Properties predicted by machine learning for materials that may not exist (not simulated directly):

Task: estimate the ML-DD-RSH-CAM result for vanadium on the Sc site in Sc<sub>2</sub>Mo<sub>3</sub>O<sub>12</sub> (scandium(III) molybdate) [#60] (remark: further charges may be stable).
Answer: acceptor ionization energy (0/1−) 5.34 eV

Task: estimate the ML-r2SCAN+rVV10 with HSE06 band edges result for the Pm-3m SrHg(110)/Fm-3m PbS(100) interface (remark: this method failed a lab check).
Answer: Schottky barrier height for electrons -0.35 eV

Q: What does ML-r2SCAN with HSE06 band edges give for Ni on Zn's site in Zn3SeS2 [Cc] (in the growth that favours it most) (remark: further charges may be stable)?
A: The energy of defect formation with the Fermi level at the gap centre is 0.44 eV.

Task: estimate the ML-r2SCAN, averaged at 300 K, over all directions result for AgZnGaS3 [C2221].
Answer: average hole effective mass 1.13 m_0

Q: What does ML-r2SCAN+rVV10 give for Nb<sub>2</sub>CSe<sub>2</sub> (2L) (remark: this method failed a lab check)?
A: The separation work is 0.386 J/m².

Task: estimate the ML-r²SCAN result for Mg3Zr2Zn2Sb4O19 [I4/mmm].
Answer: ΔH<sub>f</sub> -2.27 eV/atom

Task: estimate the ML-r²SCAN result for a neutral missing S atom (V<sub>S</sub>) in ordered Hf<sub>0.5</sub>Zr<sub>0.5</sub>S<sub>2</sub> [#65] (S-rich).
Answer: energy of formation 3.50 eV

Task: estimate the ML-HSE result for Ba<sub>2</sub>S<sub>7</sub>Ta<sub>2</sub> [#12].
Answer: predicted bandgap 3.01 eV

Q: What does ML-r2SCAN+rVV10 give for RbCuO2 [Aem2]?
A: The G-modulus is 16.3 GPa.

Q: What does ML-HSE give for Fe on the Ga site (Fe<sub>Ga</sub>) in Ga<sub>2</sub>GeSe [#122] (remark: further charges may be stable)?
A: The acceptor ionization energy (0/1−) is 0.63 eV.

Task: estimate the ML-r²SCAN result for Sc3Ir on amorphous ZrO2 (remark: a learned potential made the glass).
Answer: work of adhesion W<sub>ad</sub> for rigid separation 4.16 J/m²

Q: What does ML-HSE06 with spin-orbit coupling where it matters, averaged at 300 K, over all directions give for BeGeLi<sub>2</sub> [#216]?
A: The direction-averaged hole mass from HSE06 is 0.187 m_0.

Q: What does ML-r2SCAN+rVV10 with HSE06 band edges give for the P6/mmm YGa<sub>2</sub>(11-20)/R-3m LaCuO<sub>2</sub>(01-12) interface (remark: this method failed a lab check)?
A: The Schottky barrier height for electrons is 1.35 eV.

Task: estimate the ML-r²SCAN result for O<sub>6</sub>TaTiTm [#6].
Answer: static dielectric constant ε<sub>0</sub> 31.2

Task: estimate the ML-r2SCAN+rVV10 result for amorphous Zn–Al–Si–O (32.3 at.% Zn, 12.5 at.% Al, 1.4 at.% Si and 53.8 at.% O) (remark: a learned potential made the glass).
Answer: formation energy -2.12 eV/atom

Q: What does ML-r2SCAN+rVV10 give for I4/mmm MoSi<sub>2</sub>(001) deposited on P-31m SrSb<sub>2</sub>O<sub>6</sub>(10-12) (remark: this method failed a lab check)?
A: The interface separation energy is 2.08 J/m².

Task: estimate the ML-r2SCAN with HSE06 band edges result for AlN(000-1) contacted by Ti<sub>3</sub>Ir (remark: this method failed a lab check).
Answer: Schottky barrier height for electrons 1.61 eV

Task: estimate the ML-r²SCAN result for C<sub>4</sub>CaCr<sub>4</sub> [#87].
Answer: bulk modulus B 179 GPa

Task: estimate the ML-r2SCAN+rVV10 with HSE06 band edges result for I on the Se site (I<sub>Se</sub>) in S<sub>5</sub>SeSr<sub>6</sub> [#12] (remark: further charges may be stable).
Answer: acceptor ionization energy (0/1−) 3.68 eV

Task: estimate the ML-r2SCAN+rVV10 result for Al<sub>2</sub>Ba<sub>5</sub>Se<sub>8</sub> [#1].
Answer: predicted bandgap 2.83 eV

Task: estimate the ML-r²SCAN result for CaGe<sub>6</sub>Ni [#123].
Answer: predicted bandgap 0.00 eV

Q: What does ML-r²SCAN give for Ga<sub>2</sub>AsP(001) contacted by PdSb<sub>2</sub>?
A: The specific interfacial energy is 0.95 J/m².

Q: What does ML-r2SCAN+rVV10 give for amorphous BiTeS (atomic ratio Bi:Te:S = 35:57:8) (remark: a learned potential made the glass)?
A: The Young modulus is 22.0 GPa.

Q: What does ML-r2SCAN+rVV10 give for the (001) face of Au<sub>6</sub>Bi<sub>3</sub>Cu<sub>6</sub>La<sub>8</sub> [#8]?
A: The work function is 3.42 eV.

Task: estimate the ML-r2SCAN+rVV10 with HSE06 band edges result for the monolayer WS<sub>2</sub>/ZrSiSe interface (remark: this method failed a lab check).
Answer: Schottky barrier height for electrons 1.16 eV

Task: estimate the ML-r²SCAN result for NaSrAsO4 [P6_1, #169].
Answer: average lattice thermal conductivity κ<sub>L</sub> at 300 K without isotope scattering (Boltzmann transport equation, r2SCAN) 1.29 W/m·K

Q: What does ML-r2SCAN+rVV10 with HSE06 band edges give for the Fm-3m Rh<sub>2</sub>P(100)/Pmna PdP<sub>2</sub>O<sub>6</sub>(210) interface (remark: this method failed a lab check)?
A: The Schottky barrier height for electrons is 2.51 eV.

Q: What does ML-r²SCAN give for MgO<sub>4</sub>SrZn<sub>2</sub> [#26] (at 300 K)?
A: The κ<sub>lat</sub> without phonon-isotope scattering is 5.9 W/m·K.

Task: estimate the ML-r2SCAN+rVV10 result for PtSe<sub>3</sub>W [#4].
Answer: hole effective mass 1.03 m_0

Q: What does ML-r²SCAN give for amorphous La–Si–O–N (22.5 at.% La, 19.9 at.% Si, 25.9 at.% O and 31.7 at.% N) (remark: a learned potential made the glass)?
A: The zero-frequency dielectric constant is 19.7.

Task: estimate the ML-r²SCAN result for amorphous SiO<sub>2</sub>/HfO<sub>2</sub> with a mixed-oxide dipole layer (50% Sc, 50% Ti) (remark: a learned potential made the glass; this method failed a lab check; the HfO2 is largely crystalline).
Answer: ΔVt -0.070 V

Q: What does ML-r2SCAN with HSE06's shift give for amorphous Ta–Y–Si–O (19.8 at.% Ta, 8.2 at.% Y, 3.5 at.% Si and 68.6 at.% O) (remark: a learned potential made the glass; this method failed a lab check)?
A: The predicted E<sub>g</sub> (Tauc) is 4.88 eV.